Predictions of a model fitted to DFT (not first-principles results)

| compound | symmetry | method | shear modulus [GPa] |
|---|---|---|---|
| CsNa2Cl3·2H2O | C2/c | ML-r2SCAN+U | 10 |